Estimated by a model fitted to DFT

At the estimated HSE06 level, the nearest-neighbour pair of Mn at a site normally held by Zn and the Zn vacancy in zinc-blende ZnSe (remark: shallow levels aren't counted) shows a (-1/-2) level measured from the valence band maximum of 1.06 eV.
At the ML-HSE06 level, substitutional Ca on the Hf site paired with the Ca-on-Hf substitution at nearest-neighbour distance in monoclinic HfO2 (P21/c) shows a binding energy for Ca_Hf(-1) + Ca_Hf(0) → Ca_Hf–Ca_Hf(-1) of 1.07 eV.
At the ML-HSE06 level, one C atom in place of a host N atom paired with Si on the B sublattice at nearest-neighbour distance in BN (F-43m) shows a charge-neutral pair binding energy of 5.78 eV.
According to ML-HSE06, the Zr-on-Sn substitution as a nearest neighbour of the Mg_Sn substitutional defect in rutile SnO2 (P42/mnm) has a fixed-charge binding energy (q = +1) of 0.59 eV.